Estimates, from a fitted model

For each compound: ML-estimated Debye temperature [kelvins]; ML-estimated polycrystalline Young's modulus [GPa]; ML-estimated average atomic volume [Å³/atom]; ML-estimated bulk modulus K [GPa]; ML-estimated total thermal conductivity [W/m·K]
Ge0.2Pb0.8S: 178 44.6 25.8 34.3 0.62
Ni2Ge3Se3: 293 103 18.34 82 5.6
BrClO: 138 14.3 24.4 9.9 1.4
CeOs4Si12: 485 266 14.78 178 6.6
Al1.01Co0.495O0.1188N0.3762: 572 235 11.69 164 11
YBiSSeO: 224 81 21.9 68 1.3
ZrCo3: 343 150 13.20 165 24
Li2MgSi: 566 83 16.83 41.9 3.8
Hf0.93Zr0.07N0.97O0.01: 441 407 11.57 265 48
Sn6RuSb2: 226 91 25.3 71 9
Li2Cd3GeAs4: 250 67 22.3 53 2.3
Sb1.02As0.98: 236 71 25.7 45.3 10
As3Te4: 181 49.4 28.0 34.5 1.1
Na0.94Al0.98Si1.06Ga0.014: 375 54 21.3 41.4 4.1
TbCoSi3: 457 184 15.73 120 21
Y3Bi4Pd3 (space group I-43d, no. 220): 206 87 23.7 86 1.6
LuCo2B2C: 423 217 10.46 211 24
V0.72Nb0.28: 325 105 15.09 172 15
TlPPdS4: 170 25.2 24.1 19.2 1.4
H1.84F0.16 (space group P6_3/mmc, no. 194): 174 4.41 11.52 1.84 3.5
Ba3CaBi3CrAs2: 163 50 32.7 39.6 0.76
NaSe3: 176 23.7 26.6 17.0 1.0
BaCu2As1.9Sb0.1: 240 72 20.8 58 10
Sr8Ga8.2Si37.8: 417 110 20.3 74 10